Machine-learning estimates, not calculations

ML-HSE gives the H_i-Fe_i associate in zinc blende indium monophosphide in F-43m a binding energy of the complex for (Fe_i–H_i)^{•} from Fe_i^{×} + H_i^{•} (positive means attraction) of 0.58 eV.

estimated HSE gives the Se_O-Na_Zn associate in wurtzite zinc monoxide (remark: shallow levels aren't counted) a charge-state transition level (+3/+1) referenced to the VBM of 0.68 eV.

ML-estimated HSE gives La on Ga's site next to interstitial Co in beta-Ga2O3 in C2/m (remark: shallow levels aren't counted) a charge-state transition level (+3/+2) referenced to the VBM of 0.18 eV.

ML-predicted HSE predicts that the Si_In-Lu_Ga associate in monoclinic indium gallium zinc oxide (InGaZnO4) in P2/m (ordered mixed crystal) (remark: shallow levels aren't counted) has a charge-state transition level (+2/+1) referenced to the VBM of 0.04 eV.

ML-predicted HSE predicts that In on Zn's site next to Si on Zn's site in zinc-blende ZnS in F-43m has a binding energy of the complex for (In_Zn–Si_Zn)^{•••} from In_Zn^{•} + Si_Zn^{••} (positive means attraction) of -0.73 eV.

ML-predicted HSE gives the F_i-Vac_C associate in diamond (carbon) (remark: shallow levels aren't counted) a charge-state transition level (−1/−2) referenced to the VBM of 3.6 eV.

estimated HSE gives the Sn_Si-Si_N associate in beta-trisilicon tetranitride in P6_3/m a binding energy of the complex for (Si_N–Sn_Si)^{••} from Si_N^{••} + Sn_Si^{×} (positive means attraction) of 2 eV.

surrogate HSE gives the Si_Al-As_O associate in rhombohedral lanthanum aluminium oxide in R-3c a binding energy of the complex for neutral defects (positive means attraction) of 3.37 eV.

ML-estimated HSE predicts that a pair made of an interstitial vanadium atom and an interstitial chromium atom in elemental silicon-I (remark: shallow levels aren't counted) has a charge-state transition level (+1/0) referenced to the VBM of 1.06 eV.

estimated HSE gives the Cr_i-F_O associate in tetragonal zirconium(IV) silicate (ZrSiO4) in I4_1/amd a binding energy of the complex for (F_O–Cr_i)′ from F_O′ + Cr_i^{×} (positive means attraction) of 1.22 eV.

ML-predicted HSE gives the Fe_i-Fe_i associate in ferroelectric orthorhombic hafnium(IV) oxide (remark: shallow levels aren't counted) a charge-state transition level (+5/+4) under the CBM of 4.72 eV.

estimated HSE predicts that the Na_i-Be_Si associate in 3C-carborundum in F-43m has a binding energy of the complex for (Be_Si–Na_i)^{×} from Be_Si′ + Na_i^{•} (positive means attraction) of 1.1 eV.

ML-predicted HSE predicts that the Vac_Mg-P_Mg associate in periclase (magnesium monoxide) (remark: shallow levels aren't counted) has a charge-state transition level (+2/+1) referenced to the VBM of 0.22 eV.

surrogate r²SCAN gives Vac_Ni-mediated Cd_Ni diffusion in cubic nickel (Ni) in Fm-3m (fcc) a migration barrier of 1.33 eV.

ML-estimated HSE gives Ge on Zr's site next to interstitial C in monoclinic ZrO2 in P21/c (remark: shallow levels aren't counted) a charge-state transition level (+4/+2) referenced to the VBM of 2.43 eV.

surrogate HSE gives the H_i-B_Sn associate in tetragonal rutile tin(IV) oxide a binding energy of the complex for neutral defects (positive means attraction) of 3.31 eV.